Output of a DFT surrogate for possibly hypothetical materials

We ran ML-HSE06 on tetragonal Ba3Sr9Sb4I4F8 in P4/mmm, #123 and found that its E_form is -2.60 eV per atom.

We ran ML-r2SCAN on rhombohedral Sc2MoMn3 in R-3m, #166 and found that its E_form is -0.05 eV per atom.